Estimated by a model fitted to DFT

Fm$\bar{3}$m Rb$_{2}$Se(110)/P2$_{1}$3 RuSi(110) junction / ML-estimated r²SCAN+rVV10 / work per unit area to separate the interface into two free surfaces 0.9 J/m2
Fm$\bar{3}$m ZrO$_{2}$(111)/Fm$\bar{3}$m Rb$_{2}$PbCl$_{6}$(111) junction / ML-estimated r²SCAN+rVV10 / work per unit area to separate the interface into two free surfaces 0.4 J/m2
R-3m B6As(0001) on R-3m B6P(0001) / ML-estimated r²SCAN+rVV10 / work per unit area to separate the interface into two free surfaces 6.4 J/m2
P2$_{1}$/m TaSe$_{3}$(001)/Fm$\bar{3}$m BaS(100) junction / ML-estimated r²SCAN+rVV10 (remark: this method failed a lab check: work of separation) / work per unit area to separate the interface into two free surfaces 0.5 J/m2
Pnma Cd$_{2}$GeAs$_{4}$(001)/P$\bar{3}$m1 Er$_{2}$O$_{2}$Se(01$\bar{1}$1) junction / ML-estimated r²SCAN+rVV10 / work per unit area to separate the interface into two free surfaces 0.6 J/m2
Pm$\bar{3}$m NiAl(110)/Fd$\bar{3}$m Co$_{3}$O$_{4}$(110) junction / ML-estimated r²SCAN+rVV10 (remark: this method failed a lab check: work of separation) / work per unit area to separate the interface into two free surfaces 2.3 J/m2
Fm$\bar{3}$m InTe(100)/Pm$\bar{3}$m LaPb$_{3}$(100) junction / ML-estimated r²SCAN+rVV10 / work per unit area to separate the interface into two free surfaces 1.2 J/m2
CoAl(110)/RuO$_{2}$(101) stack / ML-estimated r²SCAN+rVV10 (remark: this method has passed no lab check, and failed one on pairs that react) / reversible work per unit area to separate the interface into two free surfaces 3.2 J/m2
Imm2 Cu$_{2}$GeTe$_{3}$(010)/Im$\bar{3}$m Fe(110) junction / ML-estimated r²SCAN+rVV10 / work per unit area to separate the interface into two free surfaces 1.9 J/m2
R-3m LiPb(01-12) on P6/mmm YB2(10-11) / ML-estimated r²SCAN+rVV10 / work per unit area to separate the interface into two free surfaces 1.4 J/m2
Fd$\bar{3}$m YPt$_{2}$(100)/I4$_{1}$/a CaZnF$_{4}$(001) junction / ML-estimated r²SCAN+rVV10 (remark: this method failed a lab check: work of separation) / work per unit area to separate the interface into two free surfaces 1.7 J/m2
P6$_{3}$/mmc TaS$_{2}$(0001)/Pnma SnS(100) junction / ML-estimated r²SCAN+rVV10 (remark: this method failed a lab check: work of separation) / work per unit area to separate the interface into two free surfaces 0.6 J/m2
P6$_{3}$/mmc Ho(10$\bar{1}$1)/R$\bar{3}$m RbDyO$_{2}$(10$\bar{1}$1) junction / ML-estimated r²SCAN+rVV10 (remark: this method failed a lab check: work of separation) / work per unit area to separate the interface into two free surfaces 1.5 J/m2
Pnma SrCaSn(100) on P63mc BeO(0001)B / ML-estimated r²SCAN+rVV10 / work per unit area to separate the interface into two free surfaces 1.5 J/m2
Fm$\bar{3}$m Co$_{2}$MnGa(110)/I$\bar{4}$2d AgInS$_{2}$(110) junction / ML-estimated r²SCAN+rVV10 (remark: this method failed a lab check: work of separation) / work per unit area to separate the interface into two free surfaces 1.9 J/m2
Pnma PtSi(011)/P6$_{3}$/mmc Ti$_{2}$AlN(0001) junction / ML-estimated r²SCAN+rVV10 / work per unit area to separate the interface into two free surfaces 4.1 J/m2
I4/mcm CuAl$_{2}$(110)/F$\bar{4}$3m NbRuSb(110) junction / ML-estimated r²SCAN+rVV10 (remark: this method failed a lab check: work of separation) / work per unit area to separate the interface into two free surfaces 2.7 J/m2
P6$_{3}$mc GaN(11$\bar{2}$0)/Cmcm InPO$_{4}$(011) junction / ML-estimated r²SCAN+rVV10 / work per unit area to separate the interface into two free surfaces 1.1 J/m2
Fm$\bar{3}$m Rb$_{2}$Te(111)/Pnma BaCO$_{3}$(100) junction / ML-estimated r²SCAN+rVV10 / work per unit area to separate the interface into two free surfaces 0.2 J/m2
Ba(110)/TiSi(210) stack / ML-estimated r²SCAN+rVV10 (remark: this method has passed no lab check, and failed one on pairs that react) / reversible work per unit area to separate the interface into two free surfaces 1.6 J/m2
Fm$\bar{3}$m K$_{2}$SnCl$_{6}$(110)/P4$_{2}$/mnm RuIn$_{3}$(101) junction / ML-estimated r²SCAN+rVV10 / work per unit area to separate the interface into two free surfaces 0.9 J/m2
P-3m1 Ni2In3(10-10)/I222 Ag2BaSnSe4(010) / ML-estimated r²SCAN+rVV10 (remark: this method failed a lab check: work of separation) / work per unit area to separate the interface into two free surfaces 1.2 J/m2
I41/amd MoB(001) on P63/mmc Sr(0001) / ML-estimated r²SCAN+rVV10 / work per unit area to separate the interface into two free surfaces 2.3 J/m2
P$\bar{3}$m1 Co$_{2}$AlSi$_{2}$(0001)/I4$_{1}$/amd Mo$_{2}$N(101) junction / ML-estimated r²SCAN+rVV10 / work per unit area to separate the interface into two free surfaces 4.5 J/m2